Estimated by a model fitted to DFT

ML-r2SCAN run on θ-Al2O3, 0 state of interstitially diffusing Sb finished: energy barrier for diffusion (excluding formation) = 0.28 eV
estimated r2SCAN run on GaP, Cd interstitial carrying total charge 0, zinc-blende finished: migration barrier = 0.81 eV
estimated HSE06 run on Si3N4 (P63/m), migration of interstitial Re, β-phase, charge +1 finished: activation energy for migration = 1.11 eV
ML-estimated r2SCAN run on LiTaO3 (R3c), sulfur hopping via vacancies, rhombohedral, on O's site, paired with a vacancy of O, charge +2 finished: migration enthalpy = 2.03 eV
surrogate r2SCAN run on ZnSe, substitutional W on the Zn sublattice diffusing with a Zn vacancy [-3], zinc-blende finished: migration barrier = 1.71 eV
estimated r2SCAN run on TiN (Fm-3m), vacancy-mediated lutetium diffusion, rock-salt, on N's site, paired with a vacancy of N finished: migration barrier = 4.09 eV
ML-estimated r2SCAN run on Hf0.5Zr0.5O2 in hafnia's polar orthorhombic form, with Hf and Zr in alternate (001) planes, Si interstitial with charge 0 finished: migration barrier = 1.25 eV
ML-estimated HSE06 run on rhombohedral YOF, Si interstitial, q = -2 finished: long-range migration barrier = 1.69 eV
ML-estimated r2SCAN run on CdTe (F-43m), Ti_Cd-V_Cd pair carrying total charge 0, zinc-blende finished: hopping barrier for long-range diffusion = 1.29 eV
surrogate HSE06 run on bixbyite Sc2O3, Mn on Sc moving with a neighbouring V_Sc [-2] finished: activation energy for migration = 2.65 eV
ML-r2SCAN run on SrTiO3 (I4/mcm), Re on interstitial sites [+2], tetragonal finished: migration barrier = 2.05 eV
ML-estimated HSE06 run on zircon, ZrSiO4, +1 state of In interstitial finished: activation energy for migration = 0.22 eV
ML-predicted r2SCAN run on SiC (No. 216), interstitial vanadium diffusion, 3C, charge state 0 finished: migration barrier = 2.48 eV
surrogate r2SCAN run on cuprite Cu2O, +2 state of diffusing Sn interstitials finished: activation energy for migration = 0.57 eV
surrogate r2SCAN run on fluorite CaF2, interstitial Mo atoms in charge state 0 finished: migration energy = 1.28 eV
estimated r2SCAN run on YF3 (Pnma), migration of interstitial Pt, orthorhombic, charge +2 finished: rate-limiting migration barrier = 1.86 eV
ML-r2SCAN run on Au (Fm-3m), Mg_Au + V_Au complex, fcc finished: migration enthalpy = 0.62 eV
ML-r2SCAN run on La2O3 (P-3m1), As migration by the interstitial mechanism, hexagonal, charge +5 finished: kinetic barrier to long-range diffusion = 1.99 eV
estimated r2SCAN run on WSe2 (P63/mmc), Si(i) in charge state 0, bulk 2H finished: migration barrier = 0.96 eV
ML-estimated r2SCAN run on Mo, In on Mo moving with a neighbouring V_Mo, bcc finished: migration barrier = 1.66 eV
ML-estimated r2SCAN run on ZnS (F-43m), interstitial Ge diffusion, zinc-blende, charge +4 finished: migration barrier = 1.84 eV
estimated r2SCAN run on garnet Y3Al5O12, interstitial As atoms with charge -1 finished: energy barrier for diffusion (excluding formation) = 0.72 eV
estimated r2SCAN run on ZnTe, Cr(i)(+2), zinc-blende finished: migration barrier = 0.68 eV
ML-predicted HSE06 run on Ge, Si_int in the +1 charge state, diamond-cubic finished: long-range migration barrier = 0.89 eV
estimated r2SCAN run on HfO2, diffusing Pd interstitials with charge 0, monoclinic finished: migration barrier = 2.34 eV
ML-r2SCAN run on zinc-blende BAs, Ba_B–V_B complex with charge -2 finished: migration barrier = 3.68 eV
surrogate HSE06 run on wurtzite BeO, Cr on interstitial sites carrying total charge 0 finished: migration barrier = 1.22 eV
ML-HSE06 run on GeO2 (P3121), interstitial Lu diffusion, α-quartz, charge +3 finished: long-range migration barrier = 0.69 eV
estimated r2SCAN run on TaN, N-site Re with an adjacent N vacancy, WC-type finished: long-range migration barrier = 4.77 eV
ML-predicted r2SCAN run on ZrO2 (P42/nmc), interstitial B in charge state -1, tetragonal finished: migration enthalpy = 1.62 eV
ML-estimated r2SCAN run on Ir (Fm-3m), I(Ir) diffusing via V(Ir), fcc finished: migration barrier = 2.39 eV
estimated r2SCAN run on MgO, Se substituting O and migrating via a O vacancy [0], rock-salt finished: diffusion barrier = 5.01 eV